Estimated by a model fitted to DFT

Compound, Space group, System, Functional, Result
diamond (carbon), -, complex formed by a substitutional Cl dopant and a substitutional O dopant, surrogate HSE06 hybrid DFT, association energy for Cl_C (q = 0) + O_C (q = -1) ⇌ (Cl_C-O_C) (q = -1) (energy released on pairing) 6.42 eV
2H-tungsten disulfide, P63/mmc, complex formed by Ge on the W site and a vacancy on the W sublattice, surrogate HSE06 hybrid DFT, association energy for Ge_W (q = -2) + V_W (q = -1) ⇌ (Ge_W-V_W) (q = -3) (energy released on pairing) -0.19 eV
polar orthorhombic hafnium oxide, Pca21, complex formed by Li on the Hf site and N on the O site, surrogate HSE06 hybrid DFT, association energy for neutral defects (energy released on pairing) 3.88 eV
hexagonal lanthanum oxide, P-3m1, complex formed by a H interstitial defect and a Li interstitial defect, ML-HSE06 hybrid DFT, association energy for H_i (q = +1) + Li_i (q = +1) ⇌ (H_i-Li_i) (q = +2) (energy released on pairing) 0.05 eV